* NaSrBP2O8 (space group Cc): ML-GW (G0W0 from r²SCAN) predicted electronic band gap 9.20 eV
* In2TeSe (space group P-6m2): ML-GW (G0W0 from r²SCAN) predicted electronic band gap 0.93 eV
* C16H16N2O3Se (space group P-1): ML-DFT-HSE06 predicted electronic band gap 3.38 eV
* Zr7Ge16TcO48 (space group P-31m): ML-DFT-HSE06 predicted electronic band gap 3.62 eV
* Si2Ag3Se3 (space group R-3m): ML-DFT-HSE06 predicted electronic band gap 0.22 eV
* Ga8C12O25 (space group Cm): ML-DFT-HSE06 predicted electronic band gap 3.54 eV
* Cu2HgSiS4 (space group Pmn21): ML-GW (G0W0 from r²SCAN) predicted electronic band gap 1.13 eV
* Cu2Mg3GeO6 (space group C2/m): ML-DFT-HSE06 predicted electronic band gap 3.03 eV
* Ag21Pd4Rh8Au3 (space group P-31m): ML-DFT-HSE06 predicted electronic band gap 0.00 eV
* Rb6CaBr8 (space group R-3): ML-DFT-HSE06 predicted electronic band gap 5.38 eV
* YNi2ScO7 (space group Imma): ML-DFT-HSE06 predicted electronic band gap 1.67 eV
* Ba8As5Br (space group I-4): ML-DFT-HSE06 predicted electronic band gap 1.65 eV
* Mn2Fe2NiRhS12 (space group P-3m1): ML-DFT-HSE06 predicted electronic band gap 0.00 eV
* C9H21O4P (space group P63): ML-DD-r²SCANH with spin-orbit coupling predicted electronic band gap 9.76 eV
* Ag3Sc2(AsO4)3 (space group Ia-3d): ML-DFT-HSE06 predicted electronic band gap 3.26 eV
* ScAg2AlS4 (space group C2/c): ML-DD-r²SCANH with spin-orbit coupling predicted electronic band gap 2.80 eV
* NiMnInSe3 (space group P-4): ML-DFT-HSE06 predicted electronic band gap 0.21 eV
* K2RaScF7 (space group Pnma): ML-DFT-HSE06 predicted electronic band gap 8.80 eV
* CaBe2CdW4O16 (space group P1): ML-DFT-HSE06 predicted electronic band gap 4.73 eV
* Li2CdBr4 (space group Imm2): ML-DFT-HSE06 predicted electronic band gap 4.26 eV
* Li2BaSrBr6 (space group P63/m): ML-DFT-HSE06 predicted electronic band gap 5.62 eV
* Fe3LuO6 (space group R32): ML-DFT-HSE06 predicted electronic band gap 3.35 eV
* Cu2Cr3SbS8 (space group R-3m): ML-DFT-HSE06 predicted electronic band gap 0.00 eV
* Al2TiO5 (space group Pnma): ML-DD-r²SCANH with spin-orbit coupling predicted electronic band gap 6.10 eV
* Ca2MnTe3F2 (space group Pnma): ML-DFT-HSE06 predicted electronic band gap 0.00 eV
* LaScCCl2 (space group P21/m): ML-HSE06 with spin-orbit coupling predicted electronic band gap 1.49 eV
* HfAu8Zn2 (space group C2/m): ML-DFT-HSE06 predicted electronic band gap 0.00 eV
* C13H9BrAs2O2 (space group P21): ML-DFT-HSE06 predicted electronic band gap 3.73 eV
* C2H9FeNS7P2 (space group P-1): ML-DFT-HSE06 predicted electronic band gap 2.95 eV
* KBiS2 (space group C2221): an ML model of an optimally tuned hybrid with spin-orbit coupling predicted electronic band gap 1.78 eV
* MgBe4N3 (space group P-3m1): ML-DFT-HSE06 predicted electronic band gap 0.26 eV
* Au8Sn2Sb (space group C2/m): ML-DFT-HSE06 predicted electronic band gap 0.00 eV